Estimated by a model fitted to DFT

rock salt-structured TaN(110)–Ba(110) interface; ML-r2SCAN+rVV10 (remark: this method has passed no lab check, and failed one on pairs that react); separation work 2.46 J m-2
tetragonal InGaAs2(001) [zincblende (100)]/monoclinic Ga2O3(100) junction; ML-r2SCAN+rVV10; ideal work of separation (W_sep) 0.63 J m-2